Nb(110) on Si-ended La2SiO5(010) (X1 oxyorthosilicate structure) by ML-r2SCAN+rVV10 with HSE06 band edges → φ$_{Bn}$ 1.6 eV
Ge8 Ni2 Se3 Te3 in P321, #150 by ML-HSE06 → estimated band-gap energy 0.1 eV
RbAlF4 in P4/mmm by ML-r2SCAN+U → bulk modulus 60 GPa
O1 P1 Y1 Zn1 in R$\bar{3}$m, #166, Mg on the Y site ($\mathrm{Mg_{Y}}$) by ML-r2SCAN with HSE06 band edges (remark: further charges may be stable) → (-/0) acceptor level above the valence band 0.0 eV
interface of GaAs with Al$_{0.625}$In$_{0.375}$As, pseudomorphic on GaAs(001) by ML-HSE06 with spin–orbit coupling (remark: this method failed a lab check) → ΔE$_v$ (GaAs relative to In$_{0.375}$Al$_{0.625}$As) 0.2 eV
F6 Sn1 Zn1 in R$\bar{3}$, #148, Sb on the Sn site ($\mathrm{Sb_{Sn}}$) by ML-r2SCAN with HSE06 band edges (remark: further charges may be stable) → (-/0) acceptor level above the valence band 5.2 eV
interface of Al$_{0.5}$In$_{0.5}$As with Ga$_{0.5625}$In$_{0.4375}$As, pseudomorphic on Cd$_{0.0625}$Mg$_{0.9375}$Se(110) by ML-HSE06 with spin–orbit coupling (remark: this method failed a lab check) → ΔE$_v$ (In$_{0.5}$Al$_{0.5}$As relative to In$_{0.4375}$Ga$_{0.5625}$As) -0.3 eV
Nb6 O1 (101) surface in Fddd, #70 by ML-r²SCAN → surface energy per unit area 2.4 J m⁻²